CsRbGeCl$_{6}$ in Pbca by ML-HSE06 -> electronic contribution to the dielectric constant 2.67
K₂Sb₂UTe₆ in C2/m, No. 12 by ML-r2SCAN+rVV10 -> average electron effective mass 12.2 m0
ScAlN$_{2}$(010) [Pmc2$_{1}$] [wurtzite (10-10)]/GaN(110) [F$\bar{4}$3m] heterojunction by ML-r2SCAN+rVV10 with HSE06 band edges -> valence band offset ΔE$_{v}$ (positive if lower in GaN) -0.21 eV
Y$_{5}$S$_{3}$ in P6$_{3}$/mcm by ML-r2SCAN -> ħω_p 2.35 eV
SnF$_{4}$(001) [I4/mmm] on a BeO(10$\bar{1}$0) [P6$_{3}$mc] substrate by ML-r2SCAN+rVV10 (remark: this method failed a lab check) -> interfacial work of separation 0.45 J/m²
glassy Si-Te-S (31 at.% Te and 24 at.% S, balance Si) by ML-r2SCAN with HSE06's shift (remark: a learned potential made the glass; this method failed a lab check) -> estimated Tauc bandgap E$_{g}$ 1.54 eV
ZnSiP2 in P-4m2 by ML-HSE06 -> estimated bandgap 1.27 eV
CuPtAsSe2 in Cmc21 by ML-r2SCAN -> formation energy per atom -0.39 eV atom⁻¹
amorphous S58Ta35Mg7 oxide by ML-HSE06 (remark: a learned potential made the glass) -> estimated bandgap energy with band tails included 4.65 eV
C$_{19}$H$_{17}$N in P2$_{1}$, tin-on-hydrogen substitution by ML-r2SCAN with HSE06 band edges (remark: further charges may be stable) -> (+/0) CTL above the VBM 1.33 eV
single-layer PdSe$_{2}$ supported on Rh(100) by ML-r2SCAN+rVV10 -> unrelaxed interfacial cleavage energy 3.09 J/m²
(102) HfZr$_{4}$ScAlIn surface in P4/mmm by an ML model of the study of adsorption in HSE06+D4 (starting from r2SCAN's structures) -> energy of adsorption of fluorine from D4-corrected HSE06 -3.06 eV
glassy silicon tantalum magnesium oxide (Ta/(Si+Ta+Mg) = 0.39, Mg/(Si+Ta+Mg) = 0.06) by ML-r2SCAN (remark: a learned potential made the glass) -> E$_{form}$ -2.93 eV atom⁻¹
Mo2SbTe2 in P21/m, neutral Te vacancy, Te-rich by ML-r2SCAN -> energy of formation 2.68 eV
Li$_{2}$O(111) [Fm$\bar{3}$m] on a CaMnO$_{3}$(010) [Pnma] substrate by ML-r2SCAN+rVV10 (remark: this method failed a lab check) -> interfacial work of separation 1.92 J/m²
Hf$_{9}$Mn$_{2}$Zn$_{9}$CoAg$_{6}$ in P$\bar{6}$2m by ML-r2SCAN -> estimated bandgap 0.00 eV